Values estimated by a neural network for real and hypothetical materials (not simulated directly)

With ML-r2SCAN+rVV10, we obtain for neutral V_Sb in heteromorphite (Pb7Sb8S19) (antimony chemical potential at its upper limit) a formation energy of 1.52 eV. Calculations on Cd2ZnS3 (Cmc2_1, orthorhombic) with ML-r²SCAN yield an ε_inf of 5.44. Calculations on the Co_Pt–Pt_Co double antisite in ScCo2Pt (Pm, monoclinic) (charge: 0) with ML-r²SCAN yield a site-exchange energy for two neighboring atoms of 0.01 eV. With ML-r2SCAN+U, we obtain for Mn2GeO4 (Fd-3m, cubic) a bulk modulus of 166 GPa. With ML-r²SCAN, we obtain for GdBi3O6 (P-4, tetragonal) (remark: without LO-TO splitting) a highest optical phonon frequency at Γ of 607 1/cm. With ML-r²SCAN, we obtain for silicon (110) contacted by ZrRh3, with Zn segregation an interfacial energy σ of -0.94 J m-2. Calculations on S diffusion via vacancies in LiTaSeS (P6_3mc, hexagonal) (ion charge: -2, path: the easiest) with ML-r2SCAN on a learned potential's paths yield an activation barrier for hopping of 2.16 eV. With ML-r²SCAN, we obtain for Hg3SiO5 (P4/nmm, tetragonal) a modulus of rigidity of 24.3 GPa. Calculations on NiSnSi2O7 (C2) with ML-HSE06, on the structure from r2SCAN+U yield an ε_inf of 3.14. Calculations on NiCo2MnTe6 (R3, rhombohedral) with ML-r²SCAN yield a modulus of rigidity of 34.0 GPa. With ML-HSE, we obtain for Sr11Si4O18S (I4/mmm, tetragonal) an ε_inf of 3.14. Calculations on melt-quenched amorphous P$_{2}$O$_{5}$-Bi$_{2}$O$_{3}$-SiO$_{2}$ (molar ratio 31.7:27:41.3) with ML-r2SCAN with HSE06's shift (remark: a learned potential made the glass; this method failed a lab check) yield a predicted optical band gap (Tauc) of 4.63 eV. With ML-r²SCAN, we obtain for a dilute Sr impurity in La (P6_3/mmc, hexagonal) an enthalpy of solution from the pure element of 0.42 eV. With ML-r²SCAN, we obtain for VNi3 on InAs(001) an interfacial energy σ of 0.90 J m-2. With ML-HSE06 with spin-orbit coupling, we obtain for Cd2Si2SbAs3 (P222_1, orthorhombic) a predicted energy gap of 0.92 eV. Calculations on CsLaSi2Te2O12 (P-3, trigonal) with ML-r2SCAN+rVV10 yield a predicted energy gap of 4.20 eV. Calculations on In0.125Al0.625Ga0.25N/In0.0625Al0.3125Ga0.625N on GaN(0001) with ML-HSE06 with spin–orbit coupling (remark: this method failed a lab check) yield a CBO (In0.0625Al0.3125Ga0.625N − In0.125Al0.625Ga0.25N) of -0.16 eV. Calculations on H_i in AgCuAl2O4 (P-6m2, hexagonal) with ML-r2SCAN with HSE06 band edges (remark: further charges may be stable) yield a donor level (+/0) above E_v of 1.02 eV. Calculations on Ba on Sr's site in Sr3Mg2Cu2As4 (P-3m1) with ML-r2SCAN with HSE06 band edges (remark: further charges may be stable) yield an acceptor level (0/−) above E_v of 1.08 eV. With an ML model of a learned potential, we obtain for amorphous Si87Y13 oxynitride with 40% N a mass density (ρ) of 3.01 g cm⁻³. Calculations on the Im-3m chromium (100)/Pbcn calcium metaborate (001) contact with ML-r2SCAN+rVV10 with HSE06 band edges (remark: this method failed a lab check) yield an n-type Schottky barrier height of 2.13 eV. With ML-r²SCAN, we obtain for neutral V_Cr in TaCr (Amm2, orthorhombic) (chromium chemical potential at its upper limit) a formation energy of 2.23 eV. Calculations on Mg_In in CuInW2O8 (C2/c, monoclinic) (under the most favorable growth conditions for the defect) with ML-r2SCAN with HSE06 band edges (remark: further charges may be stable) yield a midgap formation energy of -0.35 eV. With ML-r²SCAN, we obtain for the (11-2) surface of Ba2Ra(BO3)2 (C2/m, monoclinic) a surface energy σ of 0.50 J m-2.